* Ba8Ti16BrO36F7 [R3c]: ML-DFT (r2SCAN) electron density-of-states effective mass 10.3 m0